## Dy5Mg24 in I-43m
ML-r2SCAN meta-GGA results
Drude plasma energy ħΩ_p: 2.58 eV

## Sc4MgPdIn2 in R-3m
ML-r2SCAN meta-GGA results
Drude plasma energy ħΩ_p: 2.72 eV

## Ca2La3Sn3 in P63/mcm
ML-r2SCAN meta-GGA results
Drude plasma energy ħΩ_p: 1.00 eV

## W24Mo7Si in Fm-3m
ML-r2SCAN meta-GGA results
Drude plasma energy ħΩ_p: 5.38 eV

## SrMg₃Zn₂ in C2/m
ML-r2SCAN meta-GGA results
Drude plasma energy ħΩ_p: 4.58 eV

## In₂Ni₂AgPt in Pmmm
ML-r2SCAN meta-GGA results
Drude plasma energy ħΩ_p: 5.18 eV

## CuAuZn₅ in Imma
ML-r2SCAN meta-GGA results
Drude plasma energy ħΩ_p: 6.71 eV

## HfZrTaN₄ in P2₁/m
ML-r2SCAN meta-GGA results
Drude plasma energy ħΩ_p: 3.43 eV

## Ca₄PtAu in P4/mmm
ML-r2SCAN meta-GGA results
Drude plasma energy ħΩ_p: 3.32 eV

## Y₄HfIr₅ in P4/mmm
ML-r2SCAN meta-GGA results
Drude plasma energy ħΩ_p: 4.31 eV

## VW₆Mn in P4/mmm
ML-r2SCAN meta-GGA results
Drude plasma energy ħΩ_p: 4.95 eV

## LaNb₃Si in P4mm
an ML model of the bands' velocities (r²SCAN, with PBEsol's spin-orbit correction) results
r2SCAN plasma frequency: 3.85 eV

## LaPt₄Bi in F4̄3m
ML-r2SCAN meta-GGA results
Drude plasma energy ħΩ_p: 2.81 eV

## MgIr₄ in P4/mbm
ML-r2SCAN meta-GGA results
r2SCAN plasma frequency: 4.93 eV

## Co₃Pd₃Al₂ in P3̄m1
ML-r2SCAN meta-GGA results
Drude plasma energy ħΩ_p: 5.25 eV

## Sc₄Nb₄Si₇Sb₇ in Imm2
ML-r2SCAN meta-GGA results
Drude plasma energy ħΩ_p: 2.47 eV

## Pt₅Zn in C2/m
ML-r2SCAN meta-GGA results
Drude plasma energy ħΩ_p: 5.33 eV

## La₄UGe₂As₂ in Fmmm
ML-r2SCAN meta-GGA results
Drude plasma energy ħΩ_p: 1.51 eV

## Mg₅Ag₄Al₄ in I4/m
ML-r2SCAN meta-GGA results
Drude plasma energy ħΩ_p: 5.56 eV

## Y₂Ir₃Zn in R3̄m
ML-r2SCAN meta-GGA results
Drude plasma energy ħΩ_p: 3.75 eV

## VPdCu in P4/nmm
ML-r2SCAN meta-GGA results
Drude plasma energy ħΩ_p: 4.04 eV

## SrCr₇O₉ in P4/mmm
an ML model of the bands' velocities (r²SCAN, with PBEsol's spin-orbit correction) results
r2SCAN plasma frequency: 1.72 eV

## Rb2HgZn3F12 in R-3m
ML-r2SCAN meta-GGA results
Drude plasma energy ħΩ_p: 1.14 eV

## HgRhSb₂ in P4/nmm
ML-r2SCAN meta-GGA results
Drude plasma energy ħΩ_p: 4.84 eV